The numbers that follow are not calculations or measurements: all are machine-learned estimates of what the specified method would give. Some random noise has been added.

For the nearest-neighbour configuration of the Se vacancy and one C atom in place of a host Se atom in monolayer tungsten diselenide (remark: all defects neutral), we find the ML-DFT-HSE06 binding energy to be 1.47 eV.
The ML-DFT-HSE06 prediction for the interstitial trapping energy of a vacancy whose nearest neighbours include two B in diamond-cubic Ge (Fd-3m) with an interstitial vanadium atom attached (remark: all defects neutral) is about 4.3 eV.
Based on ML-DFT-r2SCAN, the minimum segregation energy (interface minus semiconductor interior, at the most favourable site) for an interstitial Cu atom at the interface of SiGe(110) with an overlayer of erbium antimonide (rock salt) (remark: an idealized interface) is estimated at about -2.4 eV.
The ML-DFT-r2SCAN prediction for the dopant segregation energy (positive if the dopant prefers the semiconductor interior to every interface site) of N at a site normally held by Si where thallium (hcp) meets SiGe(110) (remark: an idealized interface) is about -2.06 eV.
The table lists the ML-DFT-HSE06 E_bind (neutral pair from neutral constituents, positive means attraction) for the Crᵢ-Nbᵢ complex in 3C-carborundum as about 2.8 eV.
When Ni at an interstitial site at the interface between amorphous Ga0.7La0.3O1.5 and silicon(001) (remark: an idealized interface; a learned potential made the glass) is treated with ML-DFT-r2SCAN, the best-site segregation energy (interface minus semiconductor interior) is 0.24 eV.
The entry for substitutional Se at the interface of SiGe(001) with an overlayer of amorphous La0.9Ga0.1O1.5 (remark: an idealized interface; a learned potential made the glass) records the ML-DFT-r2SCAN solute segregation energy (energy with the dopant at its preferred interface site less that with it in the semiconductor) as -0.4 eV.
ML-DFT-HSE06 predicts the binding energy (positive if they attract) (between neutral defects) for the Br–Ru complex (BrO–RuAl) in alpha-Al2O3 (R-3c) to be 2.1 eV.
Method: ML-DFT-HSE06; property: pairing energy for neutral defects (positive means attraction); structure: a Hf-for-Si substitution next to a Sn-for-Si substitution (HfSi–SnSi) in zinc-blende Si0.5Ge0.5 (chemically ordered alloy); value: 0.46 eV.
With exchange and correlation described by ML-DFT-HSE06, the neutral complex binding energy for a single Hf adatom directly beside P occupying one S site in monolayer tungsten disulfide is 1.8 eV.
According to ML-DFT-HSE06, the pair binding energy (neutral pair from neutral constituents, > 0 is attractive) for Pd on Si's site next to W on Si's site in diamond cubic Si (Fd-3m) equals about 1.05 eV.
Modelling an interface between ZrW2 and silicon(001) containing the Ag_i defect (remark: an idealized interface) with ML-DFT-r2SCAN, one finds that the segregation energy (minimum dopant energy over interface sites minus its energy within the semiconductor) is about -1.9 eV.
The ML-DFT-r2SCAN relaxed adhesion energy (work per area to split the interface, minimized over which surface keeps the impurity) for Hf-terminated hafnium diboride (0001) (aluminium diboride structure) covered first with 13.1 atoms/nm² of S and then with lead(111) (remark: not checked against measurements) is 1.0 J/m2.
Estimated relaxed separation work (lower of the values for leaving the impurity on the film or on the substrate) for the interface between tin(100) and V-terminated SrVO3(001) (cubic perovskite structure) containing 5.5 atoms/nm² of F (remark: this method has passed no lab check, and failed one on pairs that react) (ML-r²SCAN+rVV10): about 0.9 J/m2.
Checked the ML-DFT-HSE06 complex binding energy for neutral pair from neutral constituents (> 0 is attractive) for a Cr–Li defect pair (Cr(Si)–Li(Ge)) in zinc-blende SiGe (atomically ordered alloy) and got 2.3 eV.
Based on ML-DFT-HSE06, the binding energy (positive if they attract) (between neutral defects) for As on Si's site next to interstitial Hf in diamond cubic Si (Fd-3m) is estimated at 0.7 eV.
When the ErGa3/germanium(001) heterointerface hosting interstitial Ag (remark: an idealized interface) is treated with ML-DFT-r2SCAN, the segregation energy (final minus initial energy as the dopant leaves the semiconductor interior for the best interface site) is about -2.3 eV.
Density functional theory with ML-DFT-r2SCAN puts the interface segregation energy (lowest-energy interface site minus semiconductor bulk site) for an interstitial B atom at an interface site in the PdSn3/silicon(001) stack (remark: an idealized interface) at about -3.5 eV.
